All results below come from a machine-learned surrogate that estimates what the named method would give; none is a calculation or measurement. Some random noise has been added.

In the case of a defect pair in germanium with one Nb atom in an interstitial position next to Sr substituting for Ge, the association energy (energy released on pairing, with all species neutral) from ML-estimated HSE06 is 2.79 eV.
Within ML-estimated HSE06, the interstitial detachment energy (cost of moving the added interstitial far from the cluster, all species neutral) for the complex formed when the Fe_i defect joins the vacancy-centred C2V cluster in silicon comes to about 3.9 eV.
The pairwise binding energy for silicon containing one Sc atom in an interstitial position and Cu at an interstitial site as nearest neighbours (remark: all defects neutral), according to ML-estimated HSE06, is 0.6 eV.
If you need the pair binding energy (energy of the isolated neutral defects minus that of the neutral pair) for substitutional Ba on the Ge site with P occupying one Si site as its nearest neighbour in SiGe, ordered as zinc blende (the real alloy is random), ML-estimated HSE06 gives about 2.02 eV.
The entry for the CSnV cluster in Si (Fd-3m) records the ML-estimated HSE06 total binding energy (fully separated minus clustered, neutral charge states throughout) as 1.9 eV.
Property: incremental binding energy (separate cluster and interstitial minus the combined complex, all neutral); system: interstitial F held at a cluster of three Mg substituted next to a vacancy in silicon; ML-estimated HSE06 value: 3.83 eV.
Density functional theory with ML-estimated HSE06 puts the defect binding energy (pair and separate parts all uncharged, positive means bound) for SiGe (F-43m) containing As on the Si sublattice and a single H atom replacing Si as nearest neighbours at 1.32 eV.
